About these data: all values are estimated by a machine-learned model of the named method and are neither calculated nor measured. Some random noise has been added.

Going by ML-predicted HSE06, the total binding energy (energy released on assembling the neutral cluster from isolated neutral defects) for the dopant-decorated vacancy Te2ZnV in Si (Fd-3m) should be 7.5 eV.
The best-site segregation energy that ML-predicted r2SCAN assigns to an interstitial Mn atom at the Si(111) face beneath a layer of ScNiSi (remark: an idealized interface) is about -1.48 eV.
Turning to TaN-ended ε-Fe2N-type Ta2N(10-11) coated with Mo(110), with 1.2e15 atoms/cm² of C at the boundary (remark: this method has passed no lab check, and failed one on pairs that react), the ML-predicted r2SCAN+rVV10 relaxed separation energy per unit area amounts to 3.2 J/m².
In the ML-predicted HSE06 description of C on the O sublattice adjacent to the Mo_i defect in rutile TiO2, the neutral-state binding energy is 3.5 eV.
Turning to SiGe, ordered as zinc blende (the real alloy is random) containing a single In atom replacing Si and substitutional Y on the Ge site as nearest neighbours, the ML-predicted HSE06 neutral complex binding energy amounts to 0.86 eV.
Evaluating the segregation energy per atom (most stable interface position minus a position inside the semiconductor) for the Ga_Ge substitutional defect at an interface site in the YNi/Ge(110) stack (remark: an idealized interface) with ML-predicted r2SCAN gives -0.48 eV.
The value we adopt for the ML-predicted r2SCAN best-site segregation energy of one Cu atom in an interstitial position sitting between the Os (hcp) film and the Si(001) surface (remark: an idealized interface) is -2.00 eV.
Note on a complex of an extra Cu atom between lattice sites and an empty La lattice site at nearest-neighbour separation in La2O3 (remark: all defects neutral): pair binding energy with ML-predicted HSE06 is 5.5 eV.
Turning to the C_i defect at the interface of Ge(111) with an overlayer of MoAl5 (remark: an idealized interface), the ML-predicted r2SCAN minimum segregation energy (interface minus semiconductor interior, at the most favourable site) amounts to -2.6 eV.
The total binding energy that ML-predicted HSE06 assigns to the vacancy-dopant cluster PGe3V in Si (Fd-3m) (remark: all defects neutral) is about 3.1 eV.
When Be on a host lattice site with a single Ru interstitial as its nearest neighbour in silicon is treated with ML-predicted HSE06, the neutral-state binding energy is about 2.1 eV.
At the ML-predicted r2SCAN level, the segregation energy per atom (most stable interface position minus a position inside the semiconductor) for Bi substituting for Ge in the interfacial region of amorphous Ho0.7Si0.3O1.41N0.16/Ge(001) (remark: an idealized interface; a learned potential made the glass) is -0.4 eV.
According to ML-predicted r2SCAN+rVV10, the relaxed separation work for an overlayer of Sb(0001) on ZrO2-ended cubic perovskite-type BaZrO3(001) with 4.9 Cr atoms per square nanometre at the buried interface (remark: this method failed a lab check: a work of adhesion's change between two substrates) equals 0.87 J/m².
If ML-predicted r2SCAN is used for the ZrSi2 (C49)/Ge(111) heterointerface hosting a substitutional Te atom (remark: an idealized interface), the resulting minimum segregation energy (interface minus semiconductor interior, at the most favourable site) is -2.6 eV.
The ML-predicted r2SCAN prediction for the relaxed adhesion energy (work per area to split the interface, minimized over which surface keeps the impurity) of the Zn(0001)/Ta2C(01-12) (anti-CdI2 structure) stack with 4.4 atoms/nm² of Cr between the layers (remark: not checked against measurements) is about 3.3 J/m².
